# Learned estimates of DFT results for real and hypothetical materials (not first-principles results)

[ML-r²SCAN] Ti3Sn (Cmcm), (001) surface: work function = 4.23 eV
[ML-r2SCAN+rVV10] melt-quenched amorphous B₀.₄₃N₀.₅₇:H (7 at.% H, mass density 3.420 g cm⁻³) (remark: a learned potential made the glass): Young's modulus = 636 GPa
[ML-r²SCAN] La₂AuAs₂N (C2/m), Va_N× defect, N-rich: formation energy = 1.74 eV
[ML-r²SCAN] Ba6Y3AlF24 (I-4), (101) surface: surface energy = 0.57 J/m2